Task: estimate the ML-r2SCAN result for 4H-SiC(0001̄) covered by NbNi₂Te.
Answer: interfacial energy σ 1.30 J/m²

Task: estimate the ML-r2SCAN with HSE06 band edges result for CaSi on β-Ga2O3(010) (remark: this method failed a lab check).
Answer: electron injection barrier 0.00 eV